Machine-learning estimates, not calculations

Cmcm ZrGe2(010) on Amm2 BaTiO3(010) was studied in ML-estimated r2SCAN+rVV10 (remark: this method failed a lab check: work of separation), where its work of separation equals 1.58 J m-2. Ti(10-11) on TaIr3(100) was studied in ML-estimated r2SCAN+rVV10, where its work of separation equals 6.73 J m-2. Within ML-estimated r2SCAN+rVV10, the Na(110)–baddeleyite-structured HfO2(−111) interface (remark: this method failed a lab check: a work of adhesion's change between two substrates) is found to have a work of separation of 0.62 J m-2. P4/nmm CaHBr(001) on R-3m NaInS2(10-14) was studied in ML-estimated r2SCAN+rVV10, where its work of separation equals 0.42 J m-2. Within ML-estimated r2SCAN+rVV10, P4/nmm LaSF(001) on Fm-3m Li3Sb(100) is found to have a work of separation of 0.85 J m-2. Imm2 Cu2SnTe3(101) on Cmcm NbB(010) was studied in ML-estimated r2SCAN+rVV10, where its work of separation equals 2.88 J m-2. Within ML-estimated r2SCAN+rVV10, the Sb(0001)–HfC(110) interface (remark: this method has passed no lab check, and failed one on pairs that react) is found to have a work of separation of 1.89 J m-2. Within ML-estimated r2SCAN+rVV10, CoAl(110) on hexagonal Si3N4(10-10) (remark: this method failed a lab check: work of separation) is found to have a work of separation of 2.62 J m-2. Within ML-estimated r2SCAN+rVV10, TiRu(100) on V3Ge(100) is found to have a work of separation of 4.92 J m-2. Within ML-estimated r2SCAN+rVV10, R-3 Ba2BiSbO6(11-20) on Pnma SrHfO3(001) is found to have a work of separation of 2.61 J m-2. Cu2GeTe3(121) on SrSb2O6(10-11) was studied in ML-estimated r2SCAN+rVV10 (remark: this method failed a lab check: work of separation), where its work of separation equals 0.75 J m-2. GdTaO4(001) on tetragonal ZrO2(100) was studied in ML-estimated r2SCAN+rVV10, where its work of separation equals 1.63 J m-2. Within ML-estimated r2SCAN+rVV10, Fm-3m Cu(111) on Fm-3m Co(110) is found to have a work of separation of 3.31 J m-2. Within ML-estimated r2SCAN+rVV10, Zr3AlN(021) on Ho(10-11) is found to have a work of separation of 3.09 J m-2. Fm-3m CaSe(100) on P4/nmm LaSF(101) was studied in ML-estimated r2SCAN+rVV10, where its work of separation equals 0.92 J m-2. PtF4(100) on Ba5Nb4O15(0001) was studied in ML-estimated r2SCAN+rVV10, where its work of separation equals 1.17 J m-2.